Within ML-r²SCAN, of the electrons alone, at long wavelengths, orthorhombic Li₃V₅TeO₁₃ [C222₁, orthorhombic] is found to have a refractive index of 2.04.
Within ML-r²SCAN, orthorhombic MgBe₃O₄ [Pmn2₁, orthorhombic] is found to have a refractive index of 1.70.
monoclinic CaSc₂S₂Se₂ [P2/m, monoclinic] was studied in ML-HSE06, where its refractive index equals 2.49.
Within ML-HSE06, NaYS2 [R-3m] is found to have a refractive index of 2.14.
triclinic CsRbP₂S₂O₂F₄ [P1, triclinic] was studied in ML-r²SCAN+U and PBEsol+U, where its refractive index equals 1.548.
monoclinic YTaS₄ [P2₁/c, monoclinic] was studied in ML-r²SCAN, where its refractive index equals 2.99.
Within ML-HSE06, rhombohedral K₆NbCr₄F₂₄ [R-3, rhombohedral] is found to have a refractive index of 1.451.
Within ML-HSE06, In3FeO6 [R-3] is found to have a refractive index of 2.07.
rhombohedral InScS₃ [R-3, rhombohedral] was studied in ML-HSE06, where its refractive index equals 2.66.
Within ML-r²SCAN, orthorhombic ScTaCo₂Sb₂ [Pmn2₁, orthorhombic] is found to have a refractive index of 4.22.
InGaSb2 [F222] was studied in ML-HSE06, where its refractive index equals 3.91.
triclinic KBiNi₂O₆(O₂) [P1, triclinic] was studied in ML-HSE06, where its refractive index equals 2.20.
orthorhombic BaTiN₂ [Cmce, orthorhombic] was studied in ML-r²SCAN, where its refractive index equals 2.65.
Within ML-r²SCAN, TeO3 [P21/c] is found to have a refractive index of 2.06.
Within ML-HSE06, monoclinic Rb₃Mg₅Tl₂V₂Br₂₁ [P2/m, monoclinic] is found to have a refractive index of 1.82.
Within ML-r²SCAN, BaMgZnF6 [C2/c] is found to have a refractive index of 1.446.